| compound | symmetry | functional | optical dielectric constant (imaginary part, 633 nm) |
|---|---|---|---|
| monoclinic VWRuGe (vanadium tungsten ruthenium germanide) | P2/c, monoclinic | ML-r2SCAN meta-GGA | 30.7 |
| trigonal Mg₃Zn₃NiAg₃Ge₂Pt₄ | P3m1, trigonal | ML-r2SCAN meta-GGA | 13.1 |
| tetragonal Zn₉HfSb₂ (zinc hafnium antimonide) | P4/mmm, tetragonal | ML-r2SCAN meta-GGA | 31.6 |
| SrLuCu | Imma | ML-r2SCAN meta-GGA | 12.2 |